compound & symmetry & system & theory & CH₃ adsorption energy (RPBE) [eV] \\
\hline
Ru4Al13 & C2/m & (100) surface & ML-RPBE & 0.4 \\